A fitted model's guesses for materials that may not exist (not simulated directly).

formula & space group & method & bulk modulus [GPa] \\
\hline
Ga3CsTe5 & P21/c, No. 14 & ML-r2SCAN+rVV10 & 18.5 \\
Cu2NiCo & P-6m2, No. 187 & ML-r2SCAN & 188 \\
Cr2V3O8 & Pca21 & ML-r2SCAN+U+rVV10 & 206 \\
Ge9H8O4S & P-1, No. 2 & ML-r2SCAN+rVV10 & 16.1 \\